Learned estimates of DFT results for real and hypothetical materials (not simulated directly).

| Formula | Symmetry | Method | Result |
|---|---|---|---|
| NdNiGe | #62 | ML-r2SCAN | imaginary part of the interband dielectric function at 2 eV 14.8 |
| V6CBi2N | Fm-3m | ML-r2SCAN+rVV10 | elastic stiffness constant C11 242 GPa |
| Ti4Ga3Ni | #47 | ML-r2SCAN | electronic DOS g(EF) 0.63 per eV per atom |
| Sc2Ag5Al3 | C2/m | ML-r2SCAN | ρλ product along the least favorable axis 23.7 ×10⁻¹⁶ Ω m² |
| CoNi2Cl6 | #146 | ML-r2SCAN+U | cell volume per atom 20.8 Å3/atom |
| La2FeInC | P4/mmm | ML-r2SCAN | reflectivity (450 nm) 51.3 % |
| BaY2Si2O7F2 | #2 | ML-r2SCAN | pressure coefficient of the band gap dE_g/dP 44 meV/GPa |
| TiRu4Al5 | #65 | ML-r2SCAN | unscreened intraband plasma energy 4.04 eV |
| HfYMg6 | #166 | ML-r2SCAN | ε2 at 633 nm 21.0 |
| AuTeO4 | #12 | ML-r2SCAN | c-axis electron effective mass 1.57 m_e |
| YZn2SnSi | #107 | ML-r2SCAN | reflectivity (450 nm) 56.3 % |
| BaAu2Cr2Sn | #164 | ML-r2SCAN | imaginary part of the interband dielectric function at 2 eV 17.8 |
| CuGaFeO4 | #91 | ML-r2SCAN | ab-plane effective electron mass 5.6 m_e |
| (10-11) FeScO3 surface | #167 | ML-r2SCAN+U | energy of filled surface states above the top of the valence band 0.371 eV |
| MgSc4Se5 | #87 | ML-r2SCAN | elastic stiffness constant C66 43.5 GPa |
| K3Na2Si6Bi | Pcca | ML-r2SCAN | cohesive energy per atom 3.08 eV/atom |